Task: estimate the ML model of a dielectric-dependent hybrid+SOC result for the K0.5Na0.5Nb0.5Sb0.5O3/LaAlxSc1−xO3 (x = 0.5) heterojunction, pseudomorphic on SrZr0.5Sn0.5O3(001) (remark: this method failed a lab check).
Answer: conduction band step from the first layer to the second layer 2.1 eV

Q: What does an ML model of a dielectric-dependent hybrid+SOC give for β-Al1.25In0.25Ga0.5O3/β-Al0.75Ga1.25O3 on β-Ga2O3(001) (remark: this method failed a lab check)?
A: The conduction band step from the first layer to the second layer is 0.0 eV.

Q: What does an ML model of a dielectric-dependent hybrid+SOC give for the LaxBi1−xScO3 (x = 0.5)/SrSnO3 heterojunction, pseudomorphic on NdScO3(001) (remark: this method failed a lab check)?
A: The conduction band step from the first layer to the second layer is -0.9 eV.

Task: estimate the ML model of a dielectric-dependent hybrid+SOC result for the KTaO3/PbSnO3 heterojunction, pseudomorphic on BaSnO3(001) (remark: this method failed a lab check).
Answer: conduction band step from the first layer to the second layer -0.1 eV

Task: estimate the ML model of a dielectric-dependent hybrid+SOC result for the La0.5Y0.5Al0.25Sc0.75O3/LaScxY1−xO3 (x = 0.75) heterojunction, pseudomorphic on BaZrO3(001) (remark: this method failed a lab check).
Answer: conduction band step from the first layer to the second layer 0.2 eV

Task: estimate the ML model of a dielectric-dependent hybrid+SOC result for the SrSnO3/CaxPb1−xSnO3 (x = 0.5) heterojunction, pseudomorphic on SrTiO3(001) (remark: this method failed a lab check).
Answer: conduction band step from the first layer to the second layer 0.4 eV

Q: What does an ML model of a dielectric-dependent hybrid+SOC give for β-Al0.75Ga1.25O3/β-Al1.25Ga0.75O3 on β-Al0.5In0.25Ga1.25O3(010) (remark: this method failed a lab check)?
A: The conduction band step from the first layer to the second layer is 0.5 eV.

Q: What does an ML model of a dielectric-dependent hybrid+SOC give for the LaGaxY1−xO3 (x = 0.5)/BaxCa1−xHfO3 (x = 0.5) heterojunction, pseudomorphic on SrZr0.25Sn0.75O3(001) (remark: this method failed a lab check)?
A: The conduction band step from the first layer to the second layer is -1.2 eV.

Q: What does an ML model of a dielectric-dependent hybrid+SOC give for the SrZrxTi1−xO3 (x = 0.5)/SrZrxHf1−xO3 (x = 0.5) heterojunction, pseudomorphic on NdScO3(001) (remark: this method failed a lab check)?
A: The conduction band step from the first layer to the second layer is 1.2 eV.

Task: estimate the ML model of a dielectric-dependent hybrid+SOC result for NaTaO3/Ba0.5Pb0.5SnO3 on BaHf0.75Ti0.25O3(001) (remark: this method failed a lab check).
Answer: conduction band step from the first layer to the second layer -0.8 eV

Task: estimate the ML model of a dielectric-dependent hybrid+SOC result for the BaHfxSn1−xO3 (x = 0.25)/SrHfxTi1−xO3 (x = 0.25) heterojunction, pseudomorphic on SrTiO3(001) (remark: this method failed a lab check).
Answer: conduction band step from the first layer to the second layer -0.8 eV

Q: What does an ML model of a dielectric-dependent hybrid+SOC give for BaHf0.5Sn0.5O3/AgSbO3 on BaSnO3(001) (remark: this method failed a lab check)?
A: The conduction band step from the first layer to the second layer is -4.0 eV.